Rough figures, taken from calculations and perturbed at random

Compound & Symmetry & Case & Method & Remark & Result \\
\hline
α-Al2O3 & - & C_O-Ga_Al complex & approximate HSE06 & - & binding energy (positive if they attract) (C_O(+3) + Ga_Al(0) → C_O–Ga_Al(+3)) 0.56 eV \\
C & Fd-3m & Be_C-Sn_C complex & approximate HSE06 & - & ε(-1/-2) referenced to the valence band edge 5.28 eV \\
wurtzite AlN & - & Mg_Al substitution next to silicon in place of one aluminum atom & approximate HSE06 & - & energy released by the reaction Mg_Al(-1) + Si_Al(+1) → Mg_Al–Si_Al(0) 0.92 eV \\
rutile SnO2 & P42/mnm & Zn occupying one Sn site in the first coordination shell of the Sb-on-Sn substitution & approximate HSE06 & - & ε(+2/+1) above the valence band maximum 0.07 eV \\
c-In2O3 & - & N replacing an O atom next to interstitial F & approximate HSE06 & N_O–F_i can rearrange into a lower defect; F_i can rearrange into a lower defect & charge-conserving binding energy for N_O(-1) + F_i(-1) → N_O–F_i(-2) -0.22 eV \\
monoclinic HfO2 & P21/c & single Si atom replacing Hf paired with a single Zr atom replacing Hf at nearest-neighbour distance & approximate HSE06 & some electrons of Si_Hf–Zr_Hf(-2) may be the host's own & transition level above valence band (-1/-2) 5.5 eV \\
beta-Ga2O3 & C2/m & fluorine on the oxygen site beside beryllium on the gallium site & approximate HSE06 & - & binding energy of the complex formed via Be_Ga(0) + F_O(+1) → Be_Ga–F_O(+1) 0.43 eV \\
bixbyite Sc2O3 & - & C on O moving with a neighbouring V_O carrying total charge 0 & approximate r2SCAN & - & rate-limiting migration barrier (in all three dimensions) 2.19 eV \\
zinc-blende ZnSe & - & nearest-neighbor pair of a Cl_Se substitution and Al on the Zn site & approximate HSE06 & the host may rearrange around Al_Zn–Cl_Se(0) & +2/0 thermodynamic level (from VBM) 1.87 eV \\
HfZrO4 & Pc & single Sc atom replacing Hf next to substitutional La on the Hf site, an ordered alloy & approximate HSE06 & the host may rearrange around La_Hf–Sc_Hf(0) & location of ε(0/-2) above the valence band edge 1.19 eV \\
β-Si3N4 & P63/m & substitutional Hf on the Si sublattice beside an Al_Si substitution & approximate HSE06 & - & position of the 0/-1 level above the VBM 0.5 eV \\
hexagonal La2O3 & - & nearest-neighbor pair of Si on the La site and N at an O site & approximate HSE06 & - & stabilization energy of the pair in N_O(-1) + Si_La(-1) → N_O–Si_La(-2) 0.01 eV \\